# Surrogate-model predictions for materials that may not exist (not calculations)

Task: estimate the ML-r2SCAN result for Ag3InGe2 (Cmcm).
Answer: reflectivity at 633 nm 73 %